crystal; space group; functional; linear absorption coefficient (direct transitions, 589 nm) [per μm]
Fr4Mn3TlIn2Cl13; P1; ML-r2SCAN+U shifted to the HSE06 gap; 0.0
Ga2Ti2O7; P21/c; ML-r2SCAN shifted to the HSE06 gap; 0.0
InBS3; Cc; ML-r2SCAN+rVV10 shifted to the HSE06 gap; 0.0
C20H12CrN8Pt; P-1; ML-r2SCAN+rVV10 shifted to the HSE06 gap; 0.5